# Output of a DFT surrogate for materials that may not exist

Task: estimate the ML-HSE06 + spin-orbit coupling result for the In<sub>0.125</sub>Ga<sub>0.875</sub>Sb/Zn<sub>0.875</sub>Cd<sub>0.125</sub>S<sub>0.125</sub>Te<sub>0.875</sub> heterojunction, coherently strained to (001)-oriented Hg<sub>0.0625</sub>Zn<sub>0.9375</sub>Te (remark: this method failed a lab check).
Answer: hole barrier from the first layer into the second 0.8 eV

Q: What does ML-r²SCAN give for Pt<sub>3</sub>IrO<sub>8</sub> (space group P6<sub>3</sub>mc)?
A: The mean electron effective mass is 11 electron masses.

Q: What does ML-r²SCAN+rVV10 give for amorphous Te<sub>0.41</sub>Ga<sub>0.28</sub>Ge<sub>0.16</sub>Se<sub>0.15</sub> (remark: a learned potential made the glass)?
A: The Young's modulus is 30 GPa.

Q: What does ML-HSE06 give for the point defect F<sub>O</sub> in Al(ClO<sub>3</sub>)<sub>2</sub>·H<sub>2</sub>O (space group C2/c) (remark: further charges may be stable)?
A: The transition level above valence band (+1/0) is 2.7 eV.

Task: estimate the ML-r²SCAN result for PbSnO3 (space group P63mc) (temperature: 300).
Answer: mean lattice thermal conductivity with one isotope of each element at 300 K by the Boltzmann equation in r2SCAN 7 W/(m K)

Q: What does ML-r²SCAN give for Sr<sub>2</sub>Sb<sub>2</sub>O<sub>5</sub> (space group P2<sub>1</sub>/m)?
A: The static dielectric constant is 10.

Q: What does ML-r²SCAN+rVV10 with HSE06 band edges give for rhombohedral TlBiTe<sub>2</sub>(10-14)/orthorhombic ScAlN<sub>2</sub>(100) [wurtzite (11-20)]?
A: The valence offset (film less substrate) is 1.1 eV.

Task: estimate the ML-r²SCAN result for Y4Zn5Cd2Ni5Sn2 (space group I4/mmm).
Answer: resistivity at 300 K 35 μΩ cm

Task: estimate the ML-r²SCAN+rVV10 result for CoIn<sub>3</sub>Al<sub>8</sub>As<sub>12</sub> (space group P2).
Answer: shear modulus 34 GPa

Task: estimate the ML-r²SCAN+U result for CuMg<sub>30</sub>SnO<sub>32</sub> (space group P4/mmm).
Answer: formation energy -2.9 eV per atom

Q: What does ML-r²SCAN give for FeCu<sub>2</sub>Zn<sub>8</sub> (space group C2/m)?
A: The plasma frequency is 4.7 eV.

Task: estimate the ML-r²SCAN+rVV10 result for cubic Sr<sub>3</sub>BiN(110) grown on TiO<sub>2</sub>(110) (P4<sub>2</sub>/mnm) (remark: this method failed a lab check).
Answer: work of separation 1.2 J/m²

Task: estimate the ML-r²SCAN result for YPdGe (space group Pnma).
Answer: shear modulus 54 GPa

Task: estimate the ML-r²SCAN+rVV10 result for a (10-10)-oriented MoBe<sub>4</sub> surface (space group P6<sub>3</sub>/mmc).
Answer: surface energy 3.1 J/m²

Task: estimate the ML-r²SCAN, quasi-harmonic to first order result for V9Se8 (space group R3m).
Answer: mean linear thermal expansion at 300 K by r2SCAN 13 10⁻⁶/K

Q: What does ML-r²SCAN give for a neutral Mg vacancy in Mg4Au3Sn (space group R-3m) (Mg-rich)?
A: The formation energy is 0.7 eV.

Task: estimate the ML-r²SCAN result for RaCr<sub>3</sub>S<sub>3</sub> (space group P6<sub>3</sub>/m).
Answer: formation energy -1.2 eV per atom

Task: estimate the ML-vdW-DF-cx result for Dy9Ho3CuSn4C3 (space group Pm-3m).
Answer: formation energy -0.6 eV per atom

Task: estimate the ML-r²SCAN+rVV10 with HSE06 band edges result for Ir(111) in contact with MgGa<sub>2</sub>O<sub>4</sub>(001).
Answer: electron barrier 2.1 eV

Task: estimate the ML-r²SCAN result for the amorphous ZrO<sub>2</sub>/crystalline NbZr interface (remark: a learned potential made the glass).
Answer: unrelaxed work of separation 4.0 J/m²

Q: What does ML-r²SCAN give for CdGa<sub>4</sub>As<sub>4</sub>S (space group P6<sub>3</sub>/mmc)?
A: The hole mass is 0.4 m_e.

Task: estimate the ML-r²SCAN result for Ca<sub>2</sub>Ru<sub>2</sub>In<sub>3</sub> (space group C2/m).
Answer: shear modulus 33 GPa

Q: What does ML-r²SCAN give for the neutral point defect V<sub>Y</sub> in Ce<sub>5</sub>Y<sub>3</sub>N<sub>8</sub> (space group R-3m) (Y-rich limit)?
A: The formation energy is 4.8 eV.

Task: estimate the ML-r²SCAN result for Sb<sub>2</sub>Si<sub>3</sub>S<sub>6</sub> (space group P-1).
Answer: bulk modulus 13 GPa

Task: estimate the ML-RPBE result for a (221)-oriented CaYGa<sub>3</sub>O<sub>7</sub> surface (space group Cmm2).
Answer: adsorption energy of H by RPBE -0.2 eV

Task: estimate the ML-r²SCAN+rVV10 with HSE06 band edges result for Pd(001) on GeO2(110) (rutile structure).
Answer: electron barrier 1.0 eV

Task: estimate the ML-HSEsol result for Ag<sub>8</sub>BiIn<sub>7</sub>S<sub>16</sub> (space group Cm).
Answer: formation energy -0.5 eV per atom

Task: estimate the ML-r²SCAN+rVV10 result for amorphous Ge<sub>0.36</sub>Se<sub>0.33</sub>As<sub>0.22</sub>P<sub>0.09</sub> (remark: a learned potential made the glass).
Answer: formation energy 0.0 eV/atom

Task: estimate the ML-HSE06 result for a (10-1)-oriented Ag<sub>2</sub>S<sub>3</sub>O<sub>6</sub> surface (space group C2/c) (from the bulk band edges).
Answer: ionization potential 6.8 eV

Q: What does ML-r²SCAN give for Rb4Ba2Ta3NbO14 (space group Amm2)?
A: The shear modulus is 53 GPa.

Task: estimate the ML-r²SCAN+rVV10 with HSE06 band edges result for tetragonal AgGaTe<sub>2</sub>(110)/cubic SrO(100).
Answer: valence offset (film less substrate) 1.5 eV

Task: estimate the ML-r²SCAN+rVV10 with HSE06 band edges result for the ML GaSe/PtTe<sub>2</sub> interface (remark: this method failed a lab check).
Answer: electron barrier 1.0 eV